Surrogate-model predictions

cubic TiW(100) [bcc (100)] grown on orthorhombic CaSc2O4(001) by surrogate r2SCAN+rVV10 (remark: this method failed a lab check: work of separation) → ideal work of separation 2.33 J/m^2